Estimates for ideal, clean interfaces

AcH2(111) [Fm-3m] grown on Fe3Si(111) [Fm-3m]; estimated r2SCAN+rVV10; W_sep 2.68 J m-2
YAlO3(001) [Pnma] grown on Sr3BiN(110) [Pm-3m]; estimated r2SCAN+rVV10; W_sep 0.98 J m-2
Pt2Ge(10-10) [P-62m] grown on ScPdSb(110) [F-43m]; estimated r2SCAN+rVV10 (remark: this method failed a lab check: work of separation); W_sep 2.63 J m-2
Pmmn Cu3Sn(001) on Fm-3m TbAs(100); estimated r2SCAN+rVV10; W_sep 1.12 J m-2
TiGa3(112) [I4/mmm] grown on ZrB12(110) [Fm-3m]; estimated r2SCAN+rVV10; W_sep 3.08 J m-2
Sr2Ge(010) [Pnma] grown on CaGa4O7(100) [C2/c]; estimated r2SCAN+rVV10; W_sep 2.27 J m-2
rock salt-structured TaC(001) with a K(110) overlayer; estimated r2SCAN+rVV10 (remark: this method has passed no lab check, and failed one on pairs that react); W_sep 0.78 J m-2
Zr-terminated orthorhombic perovskite-structured SrZrO3(010) with a Tl(0001) overlayer; estimated r2SCAN+rVV10 (remark: this method failed a lab check: a work of adhesion's change between two substrates); W_sep 0.61 J m-2
Ru(0001) on Si-ended Mo5Si3(110) (W5Si3 structure); estimated r2SCAN+rVV10 (remark: this method has passed no lab check, and failed one on pairs that react); W_sep 4.43 J m-2
Mo-terminated rhombohedral MoB2-structured MoB2(0001) with a Rh(111) overlayer; estimated r2SCAN+rVV10 (remark: this method has passed no lab check, and failed one on pairs that react); W_sep 5.48 J m-2
AlTi4N3(0001) [P63/mmc] grown on Bi2O2Te(112) [I4/mmm]; estimated r2SCAN+rVV10 (remark: this method failed a lab check: work of separation); W_sep 4.32 J m-2
ThRh3(111) [Pm-3m] grown on Zr(10-11) [P63/mmc]; estimated r2SCAN+rVV10; W_sep 4.17 J m-2